Values estimated by a neural network for real and hypothetical materials (not simulated directly):

[ML-r²SCAN with HSE06's shift] amorphous Sc50Sb14W5Se31 (remark: a learned potential made the glass; this method failed a lab check): estimated band gap energy by the Tauc method = 2.15 eV